Estimates for ideal, clean interfaces

| formula | method | remark | result |
|---|---|---|---|
| Pt(111) on KCl(110) (rock salt structure) | ML-predicted r2SCAN+rVV10 | this method failed a lab check: a work of adhesion's change between two substrates | work of interfacial separation per unit area 0.62 J/m² |
| Fd-3m Fe3O4(111) on Pn-3m Cu2O(111) | ML-predicted r2SCAN+rVV10 | this method failed a lab check: work of separation | interface separation energy 1.87 J/m² |
| film of Mo3B2(201) (P4/mbm) on LiI(100) (Fm-3m) | ML-predicted r2SCAN+rVV10 | this method failed a lab check: work of separation | interface separation energy 0.71 J/m² |
| film of HoTe(100) (Fm-3m) on Si(100) (Fd-3m) | ML-predicted r2SCAN+rVV10 | this method failed a lab check: work of separation | interface separation energy 1.45 J/m² |